The numbers that follow are not calculations or measurements: all are machine-learned estimates of what the specified method would give. Some random noise has been added.

Question: For LaAlO3 containing substitutional Si on the O site and substitutional Si on the Al site as nearest neighbours, what is the pair dissociation energy (energy needed to split the neutral pair into isolated neutral defects) in estimated HSE06? Answer: 3.19 eV.
Using estimated HSE06, we find that the neutral binding energy (referenced to the two isolated neutral defects, positive if pairing is favoured) for a substitutional Pt atom next to Pt at an interstitial site in silicon is 1.3 eV.
Result for Pd2Si(11-21) (Fe2P structure) covered first with 9.4 F atoms per square nanometre and then with Sb(0001) (remark: this method has passed no lab check, and failed one on pairs that react), estimated r2SCAN+rVV10 level, relaxed work of separation: 0.5 J/m2.
The predicted segregation energy (best interface site versus semiconductor bulk, negative values favour pile-up) for the Hf_i defect sitting between the amorphous HfO2 film and the Ge(001) surface (remark: an idealized interface; a learned potential made the glass), using estimated r2SCAN, is -7.1 eV.
Note that the estimated HSE06 defect-pair binding energy for substitutional As and Pd at an interstitial site on neighbouring sites in Ge (Fd-3m) (remark: all defects neutral) is about 0.4 eV.
Checked the estimated HSE06 binding energy for monolayer WSe2 containing Cu substituting for W and Te substituting for Se as nearest neighbours (remark: all defects neutral) and got 0.5 eV.
With the estimated HSE06 functional, the pair binding energy (neutral charge states, negative if unbound) for the nearest-neighbour configuration of P on the Cd sublattice and one Br atom in place of a host Te atom in CdTe works out to 0.8 eV.
